About these data: all values are estimated by a machine-learned model of the named method and are neither calculated nor measured. Some random noise has been added.

For reference, the ML-r²SCAN solute segregation energy (energy with the dopant at its preferred interface site less that with it in the semiconductor) for an interface between La (fcc) and Si(001) containing an interstitial Mo atom (remark: an idealized interface) is -2.1 eV.
With exchange and correlation described by ML-r²SCAN, the bulk-to-interface transfer energy (dopant energy at the best interface site minus that in the semiconductor) for F at an interstitial site sitting between the Ca2In (relaxed from COD 7222694) film and the Ge(110) surface (remark: an idealized interface) is -3.2 eV.
Modelling TiO2(100) (rutile type) covered first with an amount of Cl equivalent to 0.55 ML and then with TiN(001) (remark: not checked against measurements) with ML-r²SCAN, one finds that the work of separation (relaxed, with the impurity staying on whichever surface gives the lower energy) is about 0.26 J m⁻².
The ML-HSE06 data give the binding energy of the complex (neutral pair from neutral constituents, energy released on pairing) for the complex formed by the Cr interstitial and Hf-site Y (Cr_i–Y_Hf) in o-HfO2 (Pca2_1, No. 29) as about 5.3 eV.
The table lists the ML-r²SCAN segregation energy (energy change on moving the dopant from inside the semiconductor to its most stable interface site) for S at a site normally held by Ge at the Y (hcp)/Ge(111) interface (remark: an idealized interface) as -4.7 eV.
Turning to Ag(111) on rock salt-type SrO(001) with 9.8e14 H atoms per square centimetre between them (remark: this method failed a lab check: a work of adhesion's change between two substrates), the ML-r2SCAN+rVV10 film-substrate work of separation (including relaxation, with the impurity remaining on the surface where it is more stable) amounts to 1.06 J m⁻².
With exchange and correlation described by ML-HSE06, the association energy (neutral defects, positive if bound) for F in an interstitial position paired with Cr substituting for Sc (F(i)–Cr(Sc)) in cubic Sc2O3 (Ia-3) is 1.47 eV.
According to ML-r2SCAN+rVV10, the impurity-modified work of separation for the Sb(0001)-on-ZrO2-terminated cubic perovskite-type BaZrO3(001) interface carrying Cl at 2.4 atoms per nm² (remark: this method failed a lab check: a work of adhesion's change between two substrates) equals 0.37 J m⁻².
